# Surrogate-model predictions for materials that may not exist

CoAsS(100)/SnTe(100) heterostructure
functional: ML-r2SCAN+rVV10 with HSE06 band edges
valence-band edge of CoAsS above that of SnTe: -1.31 eV

R3m InSe(0001) on Fm-3m ZrO2(111), fit 2
functional: ML-r2SCAN+rVV10 with HSE06 band edges
valence-band edge of InSe above that of ZrO2: 2.20 eV

AlN(10-10)/Li2S(111) heterostructure
functional: ML-r2SCAN+rVV10 with HSE06 band edges
valence-band edge of AlN above that of Li2S: -0.24 eV

CdTe(100)/Ba2ZnO3(010) heterostructure
functional: ML-r2SCAN+rVV10 with HSE06 band edges
valence-band edge of CdTe above that of Ba2ZnO3: 0.78 eV

P42/mnm MnF2(110) on Fd-3m Si(110), fit 3
functional: ML-r2SCAN+rVV10 with HSE06 band edges
valence-band edge of MnF2 above that of Si: -2.31 eV

R-3m CsICl2(0001) on I-42d ZnGeAs2(100), fit 2
functional: ML-r2SCAN+rVV10 with HSE06 band edges
valence-band edge of CsICl2 above that of ZnGeAs2: -1.26 eV

BaAu2P4(001)/Si(110) heterostructure, coincidence cell 3
functional: ML-r2SCAN+rVV10 with HSE06 band edges
valence-band edge of BaAu2P4 above that of Si: -0.06 eV

InSb(111)A/hexagonal MoTe2(0001) heterostructure
functional: ML-r2SCAN+rVV10 with HSE06 band edges
valence-band edge of InSb above that of MoTe2: 0.89 eV

rhombohedral BaTiO3(11-20)/LiBr(100) heterostructure
functional: ML-r2SCAN+rVV10 with HSE06 band edges
valence-band edge of BaTiO3 above that of LiBr: -0.81 eV

BiGaO3(001)/GeSe(001) heterostructure, coincidence cell 2
functional: ML-r2SCAN+rVV10 with HSE06 band edges
valence-band edge of BiGaO3 above that of GeSe: -2.31 eV

CoCr2O4(111)/Bi2TeO6(111) heterostructure
functional: ML-r2SCAN+rVV10 with HSE06 band edges
valence-band edge of CoCr2O4 above that of Bi2TeO6: 1.12 eV

K2PdCl4(001)/SrSb2O6(10-12) heterostructure
functional: ML-r2SCAN+rVV10 with HSE06 band edges
valence-band edge of K2PdCl4 above that of SrSb2O6: 2.22 eV